ML estimates for materials that may not exist (not calculations)

β-Al$_{0.75}$In$_{0.5}$Ga$_{0.75}$O$_{3}$/β-AlIn$_{0.25}$Ga$_{0.75}$O$_{3}$ heterostructure, pseudomorphic on β-In$_{0.25}$Ga$_{1.75}$O$_{3}$(001) | an ML model of a dielectric-dependent hybrid + spin-orbit coupling (remark: this method failed a lab check) | hole barrier from the first layer into the second 0.18 eV
HfGe on O-terminated diamond(111) | ML-r2SCAN with HSE06 band edges (remark: this method failed a lab check) | electron barrier 3.40 eV
Y$_{3}$AsTe$_{3}$ (space group P6$_{3}$/m, #176), point defect V$_{\mathrm{Y}}$ | ML-HSE06 (remark: further charges may be stable) | transition level above valence band (0/-1) 0.17 eV
glassy Mg–Ge–S (7 at.% Mg, 6 at.% Ge and 87 at.% S) | ML-r2SCAN with HSE06's shift (remark: a learned potential made the glass; this method failed a lab check) | predicted Tauc gap 2.45 eV
Ca$_{5}$Si$_{2}$N$_{6}$ (space group C2/m, #12), point defect B$_{\mathrm{N}}$ | ML-HSE06 (remark: further charges may be stable) | transition level above valence band (+1/0) 0.75 eV
HfBaN$_{2}$ (space group I$\bar{4}$2d, #122) | ML-r2SCAN | hole mass 1.16 m_e
glassy Si$_{0.64}$Al$_{0.25}$Zr$_{0.11}$O$_{x}$ | ML-r2SCAN+rVV10 (remark: a learned potential made the glass) | formation energy -3.07 eV/atom
Ir(001) on YVO4(110) (zircon structure) | ML-r2SCAN+rVV10 with HSE06 band edges | electron barrier 0.75 eV
Ca$_{2}$Pt$_{3}$O$_{8}$(0001)/TaON(100) interface | ML-r2SCAN+rVV10 (remark: this method failed a lab check) | work of separation 0.77 J/m²
WCuF$_{6}$ (space group I4/mmm, #139) | ML-r2SCAN+U | mean electron mass 2.08 m_e
cubic Rb$_{2}$TeI$_{6}$, point defect V$_{\mathrm{Te}}^{×}$, Te-rich | ML-r2SCAN+rVV10 | defect formation energy 3.07 eV
ScZrNa$_{5}$I$_{6}$Cl$_{6}$ (space group P6$_{3}$/mcm, #193) | ML-r2SCAN+rVV10 | mean electron mass 6.3 m_e
glassy Sr$_{0.63}$Zr$_{0.37}$O$_{x}$ | ML-r2SCAN+rVV10 (remark: a learned potential made the glass) | Young's modulus 71 GPa
glassy La-Sc-Hf-O-N (cation ratio La:Sc:Hf = 42:38:20, N/(N+O) = 0.5) | ML-r2SCAN (remark: a learned potential made the glass) | static dielectric constant 25.7
Al$_{2}$GaAs$_{3}$ (space group Cc, #9), point defect Cr$_{\mathrm{Ga}}$ | ML-HSE06 (remark: further charges may be stable) | transition level above valence band (+1/0) 0.16 eV
YC$_{2}$ (space group I4/mmm, #139), Y/C site exchange, charge: 0 | ML-r2SCAN | energy to exchange two nearby atoms 8.09 eV
SnBeAg$_{2}$Te$_{4}$ (space group I$\bar{4}$, #82), point defect V$_{\mathrm{Ag}}$ | ML-HSE06 (remark: further charges may be stable) | transition level above valence band (0/-1) 0.04 eV
amorphous Ga94Mg6 oxide | ML-r2SCAN (remark: a learned potential made the glass) | static dielectric constant 11.1
SrGaBO$_{3}$F$_{2}$(10$\bar{1}$0) slab (space group P6$_{3}$/m, #176) | ML-r2SCAN | surface energy 0.87 J/m2
Pb(111) on MgO(110) (rock salt structure) | ML-r2SCAN+rVV10 with HSE06 band edges | electron barrier 3.06 eV
Ca$_{2}$P$_{2}$S$_{6}$ (space group P2$_{1}$/c, #14), point defect C$_{\mathrm{S}}$, in the growth that favours it most | ML-r2SCAN with HSE06 band edges (remark: further charges may be stable) | formation energy with Fermi level in mid gap 3.59 eV
CdLaKFr$_{2}$F$_{8}$ (space group P4mm, #99) | ML-HSE06 | predicted band gap 6.56 eV
TiV2Al (space group Pmmm), (011) surface | ML-r2SCAN | work function 3.95 eV
Hg$_{3}$NiCu$_{4}$Sc (space group I$\bar{4}$3m, #217) | ML-r2SCAN | energy of formation -0.04 eV/atom